Crystal, Space group, Case, Theory, Remark, Result
Cs7ScPd2Br6F12, P-1, -, ML-hybrid DFT (HSE06), -, predicted band gap in the presence of spin-orbit coupling 2.45 eV
V3Mn2Ga3 intermetallic, Immm, -, ML-DFT (r2SCAN), -, rms Fermi velocity ⟨v_F²⟩^(1/2) 3.23 ×10⁵ m/s
RbNa2UBr6 (rubidium sodium uranium bromide), R3, -, ML-r2SCAN+U shifted to the HSE06 gap, -, photon energy hν at the 1 per micron onset of direct absorption 3.28 eV
amorphous As52Te40Se8, -, -, ML-r2SCAN+rVV10, a learned potential made the glass, average bond distance 2.592 Å
DyHoErYO6, Ibca, -, ML-DFT (r2SCAN), 4f levels left out, predicted lowest direct bandgap 4.53 eV
Zn2MnF6 (zinc manganese fluoride), P-3, -, ML-r2SCAN+U shifted to the HSE06 gap, -, photon energy hν at the 1 per micron onset of direct absorption 5.79 eV
SrTi4NbN6, P2/m, -, ML-DFT (r2SCAN), -, ε_2^inter(1.25 eV) 16.5
BaCa2HfFeIrO10, P312, -, ML-r2SCAN+U shifted to the HSE06 gap, -, birefringence Δn at long wavelengths 0.247
NaCo(HCO2)3, C2/c, -, ML-r2SCAN+U, -, average sound velocity 2.79 km/s
Nd2Ru3CoSi4 (neodymium ruthenium cobalt silicide), C222, -, ML-DFT (r2SCAN), 4f moments left out, absolute spin polarisation at the Fermi level 2.6 %
Pd5HgSb (palladium mercury antimonide), P4/mmm, -, ML-r2SCAN+rVV10, -, ε_2^inter(0.75 eV) 30.7
C24H22Li2O12P4, P-1, -, ML-r2SCAN+rVV10, -, compressional wave velocity 4.30 km/s
RbAg3S2 (rubidium silver sulfide), C2/m, "nitrogen on the sulfur site (N_S), in the growth environment that most promotes this defect", ML-r2SCAN with HSE06 band edges, further charges may be stable, "defect formation energy ΔH_D,q (q = +1, E_F = E_V) 4.20 eV"
Y2Sc2La intermetallic, P-1, -, ML-DFT (r2SCAN), -, transverse contraction ratio 0.260
Sr2Pd4AlSn3 intermetallic, P-4m2, -, ML-DFT (r2SCAN), -, ε_2^inter(0.5 eV) 83
Lu2ScAlO6 (lutetium scandium aluminum oxide), P21/c, -, ML-DFT (r2SCAN), -, linear pressure coefficient of E_g 9 meV/GPa
SrLa2Zn3, P4/mmm, -, ML-DFT (r2SCAN), -, density ρ 5.66 g/cm3
Ca2NiPd intermetallic, R3m, -, ML-r2SCAN+rVV10, -, reflectivity at 450 nm 47.8 %
Pb2(OH)2AtCl, Cm, -, ML-r2SCAN + SOC, -, r2SCAN band gap with spin-orbit coupling 1.61 eV
Gd7LuGa8O24 (gadolinium lutetium gallium oxide), Cm, -, ML-DFT (r2SCAN), -, predicted lowest direct bandgap 4.46 eV
RbNiRhF6 (rubidium nickel rhodium fluoride), P312, -, ML-hybrid DFT (HSE06), -, predicted band gap in the presence of spin-orbit coupling 4.41 eV
Ce2HfAl10Cr3Pt4, Cmmm, -, ML-DFT (r2SCAN), -, width of the energy range where the principal components of Re ε differ in sign 0.000 eV
C28H30Br4O2S2, P-1, -, ML-r2SCAN+rVV10 shifted to the HSE06 gap, -, ideal solar cell efficiency for a 0.5 μm thick absorber with direct absorption only 4.0 %
Ag2TiS3 (silver titanium sulfide), Cmce, -, ML-hybrid DFT (HSE06), -, clamped-ion polarisability 21.7 Å³ per formula unit